Predictions of a model fitted to DFT for known or invented materials (not first-principles results).

[ML-r2SCAN+rVV10] 2L-Fe3Se4 (remark: this method failed a lab check): W_sep = 0.38 J m-2
[ML-r2SCAN+rVV10] 2L-GeSb2Te4 (remark: this method failed a lab check): W_sep = 0.33 J m-2
[ML-r2SCAN+rVV10] 2L-Sb2Se2O (remark: this method failed a lab check): W_sep = 0.33 J m-2
[ML-r2SCAN+rVV10] 2L-TaPt2S3 (remark: this method failed a lab check): W_sep = 0.40 J m-2
[ML-r2SCAN+rVV10] 2L-MnSbSe2F (remark: this method failed a lab check): W_sep = 0.35 J m-2
[ML-r2SCAN+rVV10] 2L-NbRuS4 (remark: this method failed a lab check): W_sep = 0.37 J m-2
[ML-r2SCAN+rVV10] 2L-Ag2As4Te3Cl2 (remark: this method failed a lab check): W_sep = 0.33 J m-2
[ML-r2SCAN+rVV10] 2L-TaPt2Te2 (remark: this method failed a lab check): W_sep = 0.39 J m-2
[ML-r2SCAN+rVV10] 2L-AcOI (remark: this method failed a lab check): W_sep = 0.27 J m-2
[ML-r2SCAN+rVV10] 2L-CsTaCl6 (remark: this method failed a lab check): W_sep = 0.22 J m-2
[ML-r2SCAN+rVV10] 2L-CuC3NH4Cl (remark: this method failed a lab check): W_sep = 0.25 J m-2
[ML-r2SCAN+rVV10] 2L-MnTe2 (remark: this method failed a lab check): W_sep = 0.38 J m-2